Machine-learning estimates, not calculations

## rutile SnO2, nearest-neighbour pair of a single Li atom replacing Sn and Mg at a site normally held by Sn
surrogate HSE06 results
binding energy (positive if they attract) (Li_Sn(-2) + Mg_Sn(-2) → Li_Sn–Mg_Sn(-4)): -0.85 eV

## BN (F-43m), nearest-neighbour pair of one F atom in place of a host N atom and one Mo atom in place of a host B atom
ML-predicted HSE06 results
pair binding energy at total charge +4: -1.92 eV

## 2H-MoS2 (P63/mmc), nearest-neighbor pair of a missing S atom and As replacing a S atom
ML-estimated HSE06 results
binding energy for E_F pinned at mid-gap: 0.28 eV

## germanium, one F atom in place of a host Ge atom directly beside Ga occupying one Ge site
ML-predicted HSE06 results
binding energy of the neutral pair: 1.53 eV

## rhombohedral LaAlO3 (R-3c), Sb at a site normally held by La with Mn substituting for La as its nearest neighbour
ML-HSE06 results
binding energy (positive if they attract) (Mn_La(+2) + Sb_La(+2) → Mn_La–Sb_La(+4)): -0.07 eV

## zinc-blende AlAs, Mn replacing an Al atom next to a Si_Al substitution
ML-HSE06 results
binding energy in the neutral charge state: 1.63 eV

## monoclinic HfO2, Mn_i-N_i pair
surrogate HSE06 results
binding energy (positive if they attract) (Mn_i(-1) + N_i(-3) → Mn_i–N_i(-4)): -0.08 eV

## hafnon, HfSiO4, Al_Hf substitutional defect as a nearest neighbour of the C-on-O substitution
surrogate HSE06 results
binding energy (positive if they attract) (Al_Hf(-1) + C_O(0) → Al_Hf–C_O(-1)): 0.58 eV

## wurtzite GaN, C-on-Ga substitution and As substituting for Ga side by side
ML-estimated HSE06 results
energy lowering upon pairing, As_Ga(0) + C_Ga(+1) → As_Ga–C_Ga(+1): 1.33 eV

## rutile GeO2 (P42/mnm), Sn substituting for Ge with Si on the O sublattice as its nearest neighbour
surrogate HSE06 results
E_B (neutral): 0.15 eV

## anatase TiO2 (I41/amd), first-neighbour pair formed by the V_O defect and a single La atom replacing Ti
ML-estimated HSE06 results
Fermi-level-dependent binding energy at the conduction band's bottom: 0.36 eV

## cubic Y2O3 (Ia-3), substitutional As on the Y site adjacent to the Na interstitial
ML-predicted HSE06 results
fixed-charge binding energy (q = +1): 0.53 eV